A fitted model's guesses for possibly hypothetical materials (not calculations)

compound & symmetry & functional & predicted bandgap [eV] \\
\hline
Ir$_{2}$TiO$_{6}$ & P2/m, #10 & ML-HSE06 & 0.04 \\